Estimates, from a fitted model

Columns: ML-estimated elastic constant C33 [GPa]; ML-estimated bulk modulus B [GPa]
Tb3Ga4B10Ru29 = 390, 253
MgBrF = 49, 39.6
Tl3Te3As = 30, 18.0
Pt5GeP = 320, 225
hexagonal Mo0.9Si0.1B1.97 (space group P6/mmm) = 400, 291
CaIF = 21, 24.4
Ir5SiC2 = 460, 305
CuO3 = 50, 29.9
NiMn6 = 190, 101
Ir0.79Ni0.21O2 = 507, 264
Fe2W3O8 = 240, 154
GeBi = 80, 49.7
H2O2Sr = 36, 31.8
GdNi2B2O = 280, 177
Hg0.06Fe0.94S = 73, 55
MoC = 800, 351
F2 = 11, 4.01
VGe2 = 330, 135
NaLiMoO4 = 100, 50
KInO2 (space group R-3m) = 160, 99
Y2Te3 = 71, 39.1
Dy0.1Ho0.9 = 76, 41.1
CuSb6 = 74, 45.0
AgGaS1.66Te0.34 = 80, 58
GaHoGe = 160, 80
NiO9P3Rb = 66, 37.3
AlSe = 32, 30.1
tetragonal YNi2B2O (space group I4/mmm) = 300, 186
AlOF = 310, 156
LaAlP2O8 = 190, 102
Tl0.9K0.1InSe2 = 75, 24.5